{"formula": "C10H17Br3CuN4O", "sg": "P-1", "xc": "ML-r²SCAN+rVV10", "effective mass of holes [m0]": 12.2}
{"formula": "Li2CaLa6Cd2PdO15", "sg": "P-1", "xc": "ML-r²SCAN", "effective mass of holes [m0]": 3.9}
{"formula": "CsLi2TlTiO4", "sg": "Pbam", "xc": "ML-r²SCAN+rVV10", "effective mass of holes [m0]": 3.15}
{"formula": "LiInSb4", "sg": "Pnma", "xc": "ML-r²SCAN+rVV10", "effective mass of holes [m0]": 0.38}